Machine-learning estimates, not calculations

ML-r2SCAN+rVV10 predicts that a film of GaSe (0001) [P6$_{3}$/mmc] on Si (100) has a separation work of 0.3 J/m2.